A fitted model's guesses for real and hypothetical materials (not first-principles results).

We ran ML-DFT-r2SCAN on PdZrF6 (space group Fm-3m) and found that its ωLO,max at Γ is 658 1/cm.

When triclinic CuCl₄ (space group #2) is calculated with ML-DFT-r2SCAN, the ωLO,max at Γ is 420 1/cm.

When triclinic CuGaFAt₃ (space group #1) is calculated with ML-r²SCAN+rVV10, the ωLO,max at Γ is 444 1/cm.

When Y3ZnInS7 (space group P63) is calculated with ML-DFT-r2SCAN, the ωLO,max at Γ is 383 1/cm.

When spinel MnIn₂O₄ is calculated with ML-r²SCAN+U, the ωLO,max at Γ is 581 1/cm.

We ran ML-DFT-r2SCAN on triclinic Ba₄ZnSiPtO₄ (space group #2) and found that its ωLO,max at Γ is 787 1/cm.

When triclinic N₁₀H₁₆O₄S₂ (space group #2) is calculated with ML-r²SCAN+rVV10, the ωLO,max at Γ is 3760 1/cm.

We ran ML-DFT-r2SCAN on tetragonal CaNb₂F₈ (space group #82) and found that its ωLO,max at Γ is 611 1/cm.

We ran ML-r²SCAN+rVV10 on orthorhombic K₂Mn₃Se₄ (space group #72) and found that its ωLO,max at Γ is 265 1/cm.

We ran ML-r²SCAN+U on monoclinic BaMn₃(As₂O₇)₂ (space group #14) and found that its ωLO,max at Γ is 923 1/cm.

We ran ML-r²SCAN+rVV10 on tetragonal BaSe₃ (space group #113) and found that its ωLO,max at Γ is 251 1/cm.

When monoclinic Y₇Al₈ThO₂₄ (space group #6) is calculated with ML-DFT-r2SCAN, the ωLO,max at Γ is 770 1/cm.